* Ti3SbTe6Se3O8 in #166: ML-r2SCAN+rVV10 interband contribution to ε2 at 0.75 eV 7.6
* YPdP in #187: ML-HSE06 estimated band gap with SOC 0.00 eV
* R-3c Fe2O3(0001) on Fd-3m Si(111), fit 3: ML-r2SCAN+rVV10 interfacial dipole energy -0.98 eV
* SrMgPd2P2 in #160: ML-r²SCAN daylight transmission at 10 nm thickness 62.0 %
* Ca3Cu2O4Br2 in #139, T = 300 K: ML-r2SCAN+rVV10 lattice thermal conductivity 4.1 W m⁻¹ K⁻¹
* Pr6Al12In8O5 in #166: ML-r²SCAN volume per atom 20.6 Å³ per atom
* IrAsSe in Pmn21: ML-r2SCAN+rVV10 volume per atom 17.9 Å³ per atom
* HfPd9Mg2 in #123: ML-r²SCAN interband contribution to ε2 at 1.25 eV 17.2
* AlGaSb (93.75% Al)/AlSb heterostructure, (001) orientation, at the in-plane lattice constant of In0.875Al0.125As: ML-HSE06 with spin–orbit coupling estimated Eg(first layer) 1.31 eV
* rutile IrO2 (110) on trigonal CaCd2P2 (10-11): ML-r2SCAN+rVV10 interfacial dipole energy 2.33 eV
* Cs9K3Ba8Pa4S24 in #12: ML-r2SCAN+rVV10 gap to the next-higher conduction band 0.05 eV
* ScSnAl2 in #63: ML-r²SCAN R(550 nm) 61.9 %
* RhSnSb4 in #14: ML-HSE06 estimated band gap with SOC 0.00 eV
* CaDyAu in #107: ML-r²SCAN optical dielectric constant (imaginary part, 633 nm) 11.8
* Na2Sn(OH)6 in P-3: ML-r2SCAN+rVV10 shifted to the HSE06 gap 589 nm absorption coefficient due to k-conserving transitions 0.0 per μm
* BaCuF4 in I4/mcm: ML-HSE06 optical refractive index 1.503